Within ML-DFT (r2SCAN), AuIr(WO4)2 (C2/m) is found to have a hole effective mass of 1.82 m_e. a P2₁/c MoO₂ (010) contact to P3̄m1 La₂O₂S (0001) was studied in ML-r2SCAN+rVV10 with HSE06 band edges (remark: this method failed a lab check), where its n-SBH equals 2.36 eV. Within ML-hybrid DFT (HSE06), Li₃LaN₂ (P3̄m1, no. 164) is found to have an optical permittivity ε_opt of 6.24. I-42d CuAlTe2(110) on P212121 Rb2S5(001) was studied in ML-r2SCAN+rVV10 with HSE06 band edges, where its hole barrier from the film into the substrate equals 1.04 eV.